Values estimated by a neural network for real and hypothetical materials.

Calculations on melt-quenched amorphous As₁₈Sb₅₃Te₂₉ with ML-DFT-r2SCAN (remark: a learned potential made the glass) yield a dielectric constant κ (static) of 42.